The numbers that follow are not calculations or measurements: all are machine-learned estimates of what the specified method would give. Some random noise has been added.

Based on estimated HSE06, the incremental interstitial binding energy for interstitial Al held at a cluster of two Sn substituted next to a vacancy in Ge (Fd-3m) (remark: all defects neutral) is estimated at 4.6 eV.
Here the binding energy for a single Li interstitial in the first coordination shell of an interstitial Pt atom in silicon (remark: all defects neutral) is given by estimated HSE06 as 0.9 eV.
Based on estimated HSE06, the neutral-pair binding energy (positive when the pair is more stable than its separate neutral parts) for the Ag-on-Ge substitution and the Ni_Si substitutional defect side by side in SiGe is estimated at 0.5 eV.
The complex binding energy (sum of the two neutral formation energies minus that of the neutral pair) obtained with estimated HSE06 for a complex of Y at a site normally held by Ge and Cd substituting for Ge at nearest-neighbour separation in germanium is 1.38 eV.
Checked the estimated HSE06 interstitial-to-cluster binding energy for a cluster of one Zn substituted next to a vacancy in germanium with an interstitial Mn atom attached (remark: all defects neutral) and got 3.3 eV.
For a system consisting of the nearest-neighbour pair of a single O interstitial and the Mg_Ge substitutional defect in SiGe, ordered as zinc blende (the real alloy is random), the estimated HSE06 neutral binding energy (referenced to the two isolated neutral defects, positive if pairing is favoured) is 1.8 eV.
